At the ML-r2SCAN+U+rVV10 level, Cl$_{3}$FeH$_{4}$Mo (space group No. 1) shows a distance to the next valence band of its spin of 0.10 eV. At the ML-DFT-PBEsol level, Ca$_{2}$In$_{4}$N$_{4}$Sc$_{7}$ (space group No. 115) shows a Young's modulus of 144 GPa. At the ML-DFT-r2SCAN level, Hf$_{2}$Sn (space group No. 139) shows an interband ε2 (1 eV) of 28. At the ML-DFT-r2SCAN level, CeHN$_{3}$Th (space group No. 156) shows an electron mass (along c) of 16 m_e.